* As(0001) contact to 1L WS2: ML-r2SCAN+rVV10 with HSE06 band edges (remark: this method failed a lab check) n-type barrier height 0.55 eV
* tetragonal Ba4La2Zn intermetallic (space group #139): ML-r²SCAN plasma frequency ωp 1.81 eV
* β-(AlxGa1−x)2O3 (x = 0.25)/β-Al0.25In0.25Ga1.5O3 interface, (010) orientation, at the in-plane lattice constant of β-Al0.75Ga1.25O3: an ML model of a dielectric-dependent hybrid+SOC (remark: this method failed a lab check) CBO (second layer − the first layer) -0.55 eV
* monoclinic Hf2Ti6Nb3Al6Ni15 (space group #9): ML-r²SCAN intrinsic resistivity at 300 K 137 μΩ-cm
* orthorhombic SrSSi2O8 (space group #63), (151) surface, from the bulk band edges: ML-HSE valence band maximum below the vacuum level 8.84 eV
* hexagonal Lu3YN4 (lutetium yttrium nitride) (space group #194): ML-r²SCAN modulus of rigidity 108 GPa
* hexagonal NiRu7 intermetallic (space group #187), Ru vacancy diffusion, path: the easiest: ML-r2SCAN on a learned potential's paths activation energy for migration 1.97 eV
* melt-quenched amorphous GeO2–Sc2O3–MgO (85.4 mol% GeO2, 8.1 mol% Sc2O3, 6.5 mol% MgO): ML-r2SCAN+rVV10 (remark: a learned potential made the glass) density 3.98 g/cm³
* tetragonal Ag2CrScO4 (silver chromium scandium oxide) (space group #82): ML-r²SCAN total (electronic + ionic) dielectric constant 14.5
* tetragonal Hf3Pd intermetallic (space group #129), (001) surface: an ML model of the study of adsorption in HSE06+D4 (starting from r2SCAN's structures) Cl adsorption energy (HSE06+D4) -2.51 eV
* K0.5Na0.5Nb0.5Sb0.5O3/BiGaO3 on BiAl0.25Sc0.75O3(001): an ML model of a dielectric-dependent hybrid+SOC (remark: this method failed a lab check) VBO (first layer − the second layer) -1.30 eV
* orthorhombic LiZnN (lithium zinc nitride) (space group #62): ML-r²SCAN (remark: without LO-TO splitting) highest optical phonon frequency at Γ 598 1/cm
* melt-quenched amorphous Al2O3–MgO–SiO2 (35.1 mol% Al2O3, 36.5 mol% MgO, 28.4 mol% SiO2): an ML model of a learned potential density 2.74 g/cm³
* a-SiO2/a-HfO2 (oxide layer: 50% Dy + 50% U): ML-r²SCAN (remark: a learned potential made the glass; this method failed a lab check; the HfO2 is largely crystalline) ΔVT -0.189 V
* tetragonal Ti5Si4(100)/orthorhombic Ag3AsS4(110) stack: ML-r2SCAN+rVV10 with HSE06 band edges (remark: this method failed a lab check) n-type barrier height 0.66 eV
* triclinic K2NaAl3Sn15 intermetallic (space group #1), Mg_K: ML-HSE (remark: further charges may be stable) ε(-/0) − Ev 0.57 eV